# Neural-network predictions (not first-principles results)

Formula	Symmetry	Theory	Remark	Result
Cl₁₂Mg₇S	R3̄	ML-hybrid DFT (HSE06)	-	predicted band gap 6.18 eV
Si₀.₆₉Sr₀.₂₅Y₀.₀₆O₁.₇₂ glass	-	ML-DFT (r2SCAN)	a learned potential made the glass	formation energy -3.09 eV/atom
Hf₂LuN₂Tl(101̄0) slab	P6₃/mmc	ML-DFT-LDA	-	work function 3.77 eV
ZrSiSe/monolayer h-BN	-	ML-r2SCAN+rVV10	-	unrelaxed work of separation 0.27 J/m²
amorphous SiO₂/HfO₂ with a mixed-oxide dipole layer (75% Ge, 25% Ga)	-	ML-DFT (r2SCAN)	a learned potential made the glass; this method failed a lab check; the HfO2 is largely crystalline	threshold shift -0.006 V
K2LuYSi2O8	P21	ML-hybrid DFT (HSE06)	-	predicted band gap 6.22 eV
amorphous La40Ta39Hf21 oxide	-	ML-DFT (r2SCAN)	a learned potential made the glass	static dielectric constant 20.8
SrNi3Pd4O12	Im-3	ML-r2SCAN+U	-	plasma frequency 1.39 eV
AcK₂LaTe₄	P2/m	ML-r2SCAN+rVV10	-	shear modulus 16.2 GPa
S₅Tl₄	C2/m	ML-DFT (r2SCAN)	-	electronic permittivity by r2SCAN 8.9
amorphous Ge52In32Mg16 oxide	-	ML-r2SCAN+rVV10	a learned potential made the glass	density 5.12 g/cm³
Sr9Al3GaSi3Sb10	Cm	ML-r2SCAN+rVV10	-	hole mass 0.59 m_e
Ca₂F₂HgTe₂	P4̄m2	ML-r2SCAN+rVV10	-	mean electron mass 0.29 electron masses
KPtZn₆(102) slab	P4/mmm	ML-DFT (r2SCAN)	-	surface energy 0.71 J/m²
glassy Fe₀.₇₇Si₀.₁₂P₀.₁₁	-	ML-DFT (r2SCAN)	a learned potential made the glass	formation energy -0.10 eV/atom
PdS₃Si	I4mm	ML-DFT (r2SCAN)	-	mean electron mass 0.62 electron masses